# ML estimates (not simulated directly)

We ran ML-r2SCAN+rVV10 with HSE06 band edges on W(110) deposited on In2O3(01−12) (corundum type) and found that its Schottky barrier Φ_n is -0.6 eV.
When migration of the Ga vacancy in YGa8Te3Au4 (Cmcm, #63) (path: the easiest) is calculated with ML-r2SCAN+rVV10 on a learned potential's paths, the E_m is 0.7 eV.
When the Cl_Se defect in In3AsSe3 (Cm, #8) is calculated with ML-r2SCAN+rVV10 with HSE06 band edges (remark: further charges may be stable), the E(+1/0) - E_VBM is 0.8 eV.
We ran ML-RPBE on the (10-11) surface plane of SrNd3Zn4Mo3Rh (P3m1, #156) and found that its *CO adsorption energy ΔE from RPBE is -1.9 eV.
When amorphous Zn69Na31 oxynitride with 32% N is calculated with ML-r2SCAN+rVV10 (remark: a learned potential made the glass), the energy of formation from the elements is -1.2 eV atom⁻¹.
We ran ML-r2SCAN+rVV10 on amorphous Si19.8Mg17.5P1.6O61.1 (remark: a learned potential made the glass) and found that its mass density (ρ) is 2.7 g/cm^3.
We ran ML-r2SCAN+rVV10 on the (31-1) surface plane of NaInP (C2/m, #12) and found that its γ_surf is 0.6 J/m2.
We ran ML-HSE06 + SOC on the GaAs/GaP0.4375As0.5625 heterojunction, pseudomorphic on GaP(110) (remark: this method failed a lab check) and found that its VBO (GaAs − GaAs0.5625P0.4375) is 0.3 eV.
When Hf3Fe deposited on Al2O3 is calculated with ML-DFT (r2SCAN) (remark: a learned potential made the glass), the unrelaxed work of adhesion is 3.6 J/m2.
When Zr9H3N2O4 (P-3m1) is calculated with ML-DFT (LDA), the ΔH_f is -2.0 eV atom⁻¹.
When Nb0.9Ti0.1O2.45 on 4H-SiC is calculated with ML-r2SCAN with hybrid band edges (remark: a learned potential made the glass; this method failed a lab check), the CBO (Nb0.9Ti0.1O2.45 − 4H-SiC) is -0.2 eV.
When the Ag_In defect in Ag2AlInO4 (P-3m1, #164) is calculated with ML-r2SCAN with HSE06 band edges (remark: further charges may be stable), the E(+1/0) - E_VBM is 0.6 eV.